Values estimated by a neural network for materials that may not exist

Nd2Sc3SbRhC3 (space group Pnma) by ML-r²SCAN -> interband ε2 (3 eV) 11.9
orthorhombic Ca$_{3}$AuMg$_{2}$ (space group Fmmm, #69) by ML-r²SCAN -> interband ε2 (3 eV) 3.64
orthorhombic Ag$_{2}$CaSb$_{2}$ (space group Pmm2, #25) by ML-r²SCAN+rVV10 -> interband ε2 (3 eV) 13.4
orthorhombic Sc$_{3}$Au$_{2}$Ba$_{8}$ (space group Fmm2, #42) by ML-r²SCAN -> interband ε2 (3 eV) 4.53
orthorhombic PtPdRhGa (space group Pmmm, #47) by ML-r²SCAN -> interband ε2 (3 eV) 15.0
orthorhombic Rh$_{3}$Nb$_{8}$Ta$_{4}$ScZr$_{2}$ (space group Pmmm, #47) by ML-r²SCAN -> interband ε2 (3 eV) 17.1
rhombohedral Au$_{9}$Cu$_{3}$Mg$_{4}$Y$_{12}$Li$_{8}$ (space group R3, #146) by ML-r²SCAN -> interband ε2 (3 eV) 6.75
HGa2 (space group Imma) by ML-r²SCAN -> interband ε2 (3 eV) 14.7
MnRuPdGa (space group F-43m) by ML-r²SCAN -> interband ε2 (3 eV) 16.5
rhombohedral Rh$_{7}$Pt$_{2}$Pd$_{2}$Ga$_{2}$Ba$_{5}$ (space group R-3m, #166) by ML-r²SCAN -> interband ε2 (3 eV) 12.2
rhombohedral IrAlZn$_{4}$Mg$_{2}$ (space group R-3m, #166) by ML-r²SCAN -> interband ε2 (3 eV) 18.9
cubic Ir$_{3}$Ga$_{3}$Zn$_{11}$Sc$_{3}$Sr$_{2}$ (space group F-43m, #216) by ML-r²SCAN -> interband ε2 (3 eV) 15.8
ScPd3Sn (space group Pnma) by ML-r²SCAN -> interband ε2 (3 eV) 12.9
monoclinic GaPbMg$_{4}$ (space group C2/m, #12) by ML-r²SCAN -> interband ε2 (3 eV) 11.0
La2MgRh3As4 (space group P-4m2) by ML-r²SCAN -> interband ε2 (3 eV) 10.9
tetragonal Zn$_{4}$Y$_{5}$F (space group P4/mmm, #123) by ML-r²SCAN -> interband ε2 (3 eV) 11.5
tetragonal FeNaP (space group P4/nmm, #129) by ML-r²SCAN -> interband ε2 (3 eV) 7.9
tetragonal Pd$_{9}$Ba$_{2}$Ge (space group P4/mmm, #123) by ML-r²SCAN -> interband ε2 (3 eV) 12.3
monoclinic IrNi$_{3}$Sc$_{6}$Ca$_{4}$ (space group C2/m, #12) by ML-r²SCAN -> interband ε2 (3 eV) 9.7
orthorhombic Sr$_{3}$Ag$_{9}$Ge$_{4}$Rh$_{4}$Pb$_{3}$ (space group Immm, #71) by ML-r²SCAN -> interband ε2 (3 eV) 9.7
tetragonal AuPt$_{2}$Zr$_{2}$ (space group P4/mbm, #127) by ML-r²SCAN -> interband ε2 (3 eV) 14.6
Fe9Te4Se2O6 (space group C2/m) by ML-r²SCAN -> interband ε2 (3 eV) 7.63
cubic Ni$_{5}$Se$_{8}$ (space group F-43m, #216) by ML-r²SCAN -> interband ε2 (3 eV) 8.9
hexagonal YbGe$_{2}$ (space group P6$_{3}$/mmc, #194) by ML-r²SCAN -> interband ε2 (3 eV) 17.0